According to ML-r2SCAN+rVV10 with HSE06 band edges, C on As's site in MgCdSn2As4 in I-4 (remark: further charges may be stable) has a (0/-) CTL above the VBM of 0.0 eV.

At the ML-r2SCAN+rVV10 with HSE06 band edges level, BeS(110) covered by YSe(100) (remark: this method failed a lab check) shows a Schottky barrier Φ$_n$ of 0.8 eV.